Compound; Space group; Method; Static εr
AlBiF6; P-1; ML-r²SCAN and HSE06; 11.2